Ta3InFe6Ge2B9 in Cmcm
functional: ML-r2SCAN
Fermi-surface rms average of v<sub>F</sub>: 2.46 ×10⁵ m/s

rhombohedral CrTa<sub>2</sub>Se<sub>2</sub>S<sub>4</sub> in R3m
functional: ML-r²SCAN+rVV10
Fermi-surface rms average of v<sub>F</sub>: 2.51 ×10⁵ m/s

monoclinic Sr<sub>3</sub>Sb<sub>2</sub>Zr in P2<sub>1</sub>/c
functional: ML-r2SCAN
Fermi-surface rms average of v<sub>F</sub>: 1.78 ×10⁵ m/s

Ge4CoAs in C2/c
functional: ML-r2SCAN
Fermi-surface rms average of v<sub>F</sub>: 3.61 ×10⁵ m/s

Y4Lu8In3Bi3N3 in C2/c
functional: ML-r2SCAN
Fermi-surface rms average of v<sub>F</sub>: 2.83 ×10⁵ m/s

tetragonal VNbNi<sub>2</sub> in P4/mmm
functional: ML-r2SCAN
Fermi-surface rms average of v<sub>F</sub>: 4.50 ×10⁵ m/s

tetragonal Ca<sub>2</sub>Pd<sub>3</sub>CuAs<sub>4</sub> in P-4m2
functional: ML-r2SCAN
Fermi-surface rms average of v<sub>F</sub>: 5.98 ×10⁵ m/s

tetragonal Ti<sub>3</sub>Be<sub>4</sub>CrSi<sub>8</sub>Ni<sub>7</sub> in P4/mmm
functional: ML-r2SCAN
Fermi-surface rms average of v<sub>F</sub>: 3.00 ×10⁵ m/s

tetragonal Er<sub>2</sub>MgAg<sub>4</sub>Zn<sub>3</sub> in P-4m2
functional: ML-r2SCAN
Fermi-surface rms average of v<sub>F</sub>: 6.46 ×10⁵ m/s

monoclinic Ru<sub>3</sub>Co in C2/m
functional: ML-r2SCAN
Fermi-surface rms average of v<sub>F</sub>: 4.09 ×10⁵ m/s

V4C3 in R-3m
functional: ML-r2SCAN
Fermi-surface rms average of v<sub>F</sub>: 2.82 ×10⁵ m/s

rhombohedral Hf<sub>4</sub>Al<sub>8</sub>Ni<sub>3</sub>Ir in R-3m
functional: ML-r2SCAN
Fermi-surface rms average of v<sub>F</sub>: 3.51 ×10⁵ m/s